These calculated values have been blurred a little, so none is exact

monoclinic HfO2, C_O with a neighbouring V_O carrying total charge 0 by approximate r2SCAN → rate-limiting migration barrier (along [0 1 0]) 2.65 eV
4H-SiC, B on the C sublattice and a single Si vacancy side by side by approximate HSE06 (remark: B_C–v_Si can rearrange into a lower defect; v_Si can rearrange into a lower defect) → pair binding energy (B_C(+1) + v_Si(0) + 2 h⁺ → B_C–v_Si(+3)) 2.12 eV
β-Ga2O3, C_O-Fe_Ga pair by approximate HSE06 → complex binding energy for total charge -2 -0.45 eV
monoclinic ZrO2 (space group P21/c), V_Zr defect as a nearest neighbour of F on the O sublattice by approximate HSE06 (remark: the host may rearrange around F_O–v_Zr(0); F_O–v_Zr can rearrange into a lower defect; the host may rearrange around v_Zr(0); v_Zr can rearrange into a lower defect) → neutral complex dissociation energy 4.21 eV
wurtzite GaN, complex of the As_N substitutional defect and Al on the Ga sublattice at nearest-neighbour separation by approximate HSE06 → energy of the +2/+1 transition above the valence band top -0.41 eV
α-Al2O3, single H interstitial directly beside the Al monovacancy by approximate HSE06 (remark: v_Al can rearrange into a lower defect) → energy gain upon v_Al(-1) + H_i(+1) → v_Al–H_i(0) 2.25 eV
wurtzite AlN, Ca on Al's site next to Ca on Al's site by approximate HSE06 → thermodynamic +2/+1 level above the valence band 0.03 eV
α-quartz SiO2 (space group P3221), C on O's site next to interstitial Cu by approximate HSE06 → 0/-1 charge-state transition energy above the VBM 5.44 eV